Ag16 Ge8 Mg7 O32 Sn1 [Ia-3] / ML-r2SCAN / electron band mass: 0.40 mₑ